Estimates for ideal, clean interfaces

* TiSi2(111) (Fddd) deposited on body-centered tetragonal In(001): ML-r²SCAN+rVV10 work of separation 1.26 J/m²
* F-43m GaP(110) on P42/ncm AuBr(001): ML-r²SCAN+rVV10 work of separation 0.18 J/m²
* hexagonal C(0001) deposited on hexagonal Ti2GaC(0001): ML-r²SCAN+rVV10 work of separation 2.27 J/m²
* Ru(0001) on MgAl2O4(001) (spinel structure): ML-r²SCAN+rVV10 (remark: this method failed a lab check: a work of adhesion's change between two substrates) work of separation 1.02 J/m²